Machine-learning estimates for real and hypothetical materials (not first-principles results).

[ML-r²SCAN+rVV10] R-3m PtCoO2(01-12) on Pnma NiSi(011), fit 4 (remark: this method failed a lab check): work of separation = 2.48 J/m²
[ML-r²SCAN+rVV10] cubic NaCl (110)/cubic LaPt2 (100) (remark: this method failed a lab check): work of separation = 0.87 J/m²
[ML-r²SCAN+rVV10] tetragonal Cu2ZnGeS4 (001)/hexagonal LaBr3 (10-10) (remark: this method failed a lab check): work of separation = 0.28 J/m²
[ML-r²SCAN+rVV10] Pm-3m NbRh3(110) on Pm-3m NdHg(100), fit 4 (remark: this method failed a lab check): work of separation = 3.94 J/m²
[ML-r²SCAN+rVV10] t-ZrO2 (101)/tetragonal Ti5Si4 (100), lattice match 2 (remark: this method failed a lab check): work of separation = 2.03 J/m²
[ML-r²SCAN+rVV10] hcp Er (10-10)/orthorhombic WP2 (021) (remark: this method failed a lab check): work of separation = 3.69 J/m²
[ML-r²SCAN+rVV10] orthorhombic TiSi (110)/tetragonal Mo2B (001) (remark: this method failed a lab check): work of separation = 4.23 J/m²
[ML-r²SCAN+rVV10] face-centered cubic Al (111)/cubic TiN (100) (remark: this method failed a lab check): work of separation = 1.27 J/m²